These calculated values have been blurred a little, so none is exact.

In the case of vacancy-mediated Mn diffusion on the Au sublattice in Au, the impurity-vacancy binding energy (positive for attraction) from approximate DFT (r2SCAN) is 0.0 eV.
Approximate DFT (r2SCAN) predicts the impurity-vacancy binding energy (positive for attraction) for vacancy-mediated Zn diffusion on the Mo sublattice in Mo to be about 0.3 eV.
Q: What is the approximate DFT (r2SCAN) impurity-vacancy binding energy (positive for attraction) for vacancy-mediated W diffusion on the Mo sublattice in Mo? A: about 0.01 eV.
The entry for vacancy-mediated Ag diffusion on the Rh sublattice in Rh records the approximate DFT (r2SCAN) impurity-vacancy binding energy (positive for attraction) as about 0.2 eV.
Turning to In migration by the vacancy mechanism in Al (Fm-3m, fcc, on Al's site, paired with a vacancy of Al), the approximate DFT (r2SCAN) impurity-vacancy binding energy (positive for attraction) amounts to about 0.29 eV.
The approximate DFT (r2SCAN) number for the impurity-vacancy binding energy (positive for attraction) of vacancy-mediated Zr diffusion on the Ag sublattice in Ag is 0.03 eV.
For a system consisting of vacancy-mediated Ru diffusion on the Ta sublattice in Ta (Im-3m, #229, bcc), the approximate DFT (r2SCAN) impurity-vacancy binding energy (positive for attraction) is 0.2 eV.
Approximate DFT (r2SCAN) | vacancy-mediated Cu diffusion on the Ag sublattice in Ag | impurity-vacancy binding energy (positive for attraction) | 0.05 eV
Result for Zr migration by the vacancy mechanism in Rh (Fm-3m, fcc, on Rh's site, paired with a vacancy of Rh), approximate DFT (r2SCAN) level, impurity-vacancy binding energy (positive for attraction): about 0.2 eV.
The impurity-vacancy binding energy (positive for attraction) that approximate DFT (r2SCAN) assigns to Au migration by the vacancy mechanism in Mo (Im-3m, bcc, on Mo's site, paired with a vacancy of Mo) is about 0.71 eV.
For reference, the approximate DFT (r2SCAN) impurity-vacancy binding energy (positive for attraction) for vacancy-mediated W diffusion on the Rh sublattice in Rh is -0.13 eV.
We consider vanadium migration by the vacancy mechanism in Ti (P63/mmc, hcp, on Ti's site, paired with a vacancy of Ti) (remark: The search reached its limit of time before it had tried every likely hop, so a lower path is likelier than usual), for which the approximate DFT (r2SCAN) impurity-vacancy binding energy (positive for attraction) is 0.04 eV.
The table lists the approximate DFT (r2SCAN) impurity-vacancy binding energy (positive for attraction) for vacancy-mediated Al diffusion on the W sublattice in W as about 0.25 eV.
